# Estimates from a network trained on simulations for possibly hypothetical materials (not simulated directly)

Compound & Space group & Case & Functional & Remark & Transition level above valence band (0/-1) [eV] \\
\hline
Al4SnSe7 & Pc & Ni on Sn's site & ML-r2SCAN+rVV10 with HSE06 band edges & further charges may be stable & 1.71 \\
MgW3S4 & P-1 & S vacancy & ML-HSE06 & further charges may be stable & 1.51 \\
NaTe & R3m & Sb on Te's site & ML-HSE06 & further charges may be stable & 0.85 \\
Ba2Ag2PtWO8 & Fddd & Ag vacancy & ML-r2SCAN with HSE06 band edges & further charges may be stable & 0.54 \\